Machine-learning estimates for materials that may not exist (not first-principles results):

Ga4Sb3Se4(100) (I23) (from the bulk band edges) was studied in ML-HSE06, where its ionization potential equals 5.41 eV. Hf5Si3(10-10) (P-62c) was studied in ML-r²SCAN, where its hydrogen adsorption energy calculated with the r²SCAN functional equals -1.41 eV. A native Ca interstitial in Fe2Ca2O5 (Fmmm) (at the chemical potential limit most favorable to the defect) was studied in ML-r²SCAN with HSE06 band edges (remark: further charges may be stable), where its formation energy with the Fermi level at midgap equals 2.34 eV. SrZrxTi1−xO3 (x = 0.25)/NaTaxSb1−xO3 (x = 0.5), pseudomorphic on SrTiO3(001) was studied in an ML model of a dielectric-dependent hybrid+SOC (remark: this method failed a lab check), where its conduction-band edge of NaTa0.5Sb0.5O3 above that of SrZr0.25Ti0.75O3 equals 0.85 eV. Within ML-HSE06, ZnGa2Te4 (Pc) is found to have a predicted bandgap energy of 1.70 eV. Within ML-r²SCAN, AgPd4V (F-43m) is found to have a Drude plasma frequency of 3.41 eV. CdxMg1−xS (x = 0.75)/GaAs0.0625P0.75Sb0.1875, pseudomorphic on Ba(110) was studied in ML-HSE06+SOC (remark: this method failed a lab check), where its conduction-band edge of GaAs0.0625P0.75Sb0.1875 above that of Cd0.75Mg0.25S equals -0.05 eV. Within ML-r²SCAN with HSE06 band edges, interstitial H in SnZn2GeP4 (I-4) (at the chemical potential limit most favorable to the defect) (remark: further charges may be stable) is found to have a formation energy with the Fermi level at midgap of 1.70 eV. ScAgTlCl5(221) (C2/c) was studied in ML-r²SCAN, where its ionization potential equals 6.79 eV. CoGa4Ti5 (P4/mmm) was studied in ML-r²SCAN, where its Drude plasma frequency equals 3.52 eV. Within ML-GGA-PBEsol, Zr4GeC2(130) (Cmcm) is found to have a surface energy σ of 1.82 J m-2. Within ML-GGA-PBEsol, the (10-17) surface of MgFe6Ge4 (R-3m) is found to have an electron work function of 4.46 eV. Pt2CuK2O6 (C2/c) was studied in ML-r²SCAN+rVV10 and HSE06, where its static relative permittivity equals 7.8. Within ML-HSE06, a Se-on-O substitution in ScCuO2 (R-3m) (remark: further charges may be stable) is found to have an acceptor ionization energy (0/-) of 3.26 eV. Within ML-r²SCAN, MgAg2GeS4 (Pc) is found to have a bulk modulus B of 58 GPa. Within ML-r²SCAN, Nb3Tb6Sb3Te11 (I4132) is found to have a direction-averaged coefficient of linear thermal expansion (CLTE) at 300 K of 11.7 ×10⁻⁶ K⁻¹.